A fitted model's guesses (not first-principles results):

ML-DFT (r2SCAN) predicts that amorphous SiO2/HfO2 with an oxide layer of 75% In and 25% Ba (remark: a learned potential made the glass; this method failed a lab check; the HfO2 is largely crystalline) has a threshold voltage shift ΔV$_{th}$ of -0.603 V. ML-r2SCAN and r2SCAN+rVV10 predicts that Zn$_{4}$Hg$_{2}$Te$_{2}$Se$_{5}$ [R3m] has a static k value of 13.9.